Estimates from a network trained on simulations for materials that may not exist:

[ML-r²SCAN+rVV10] a-W93In7 (at.%) (remark: a learned potential made the glass): Young's modulus (Y) = 206 GPa
[ML-r²SCAN+rVV10] non-crystalline Ga15Ge35Se50 (at.%) (remark: a learned potential made the glass): Young's modulus (Y) = 35.4 GPa
[ML-r²SCAN+rVV10] non-crystalline Bi5Sb26Te13Se56 (at.%) (remark: a learned potential made the glass): Young's modulus (Y) = 20.0 GPa
[ML-r²SCAN+rVV10] non-crystalline (TeO2)0.615(BaO)0.268(Ta2O5)0.117 (remark: a learned potential made the glass): Young's modulus (Y) = 43.1 GPa
[ML-r²SCAN+rVV10] non-crystalline H25Si75 (density 1.821 g/cm³) (remark: a learned potential made the glass): Young's modulus (Y) = 61 GPa
[ML-r2SCAN] a-Co84Ta9Ni7 (at.%) (remark: a learned potential made the glass; the modulus is about 15% above a fully relaxed glass's): Young's modulus (Y) = 163 GPa
[ML-r²SCAN+rVV10] non-crystalline Bi34As42Se24 (at.%) (remark: a learned potential made the glass): Young's modulus (Y) = 27.4 GPa
[ML-r2SCAN] a-Fe69Si14P17 (at.%) (remark: a learned potential made the glass; the modulus is about 15% above a fully relaxed glass's): Young's modulus (Y) = 158 GPa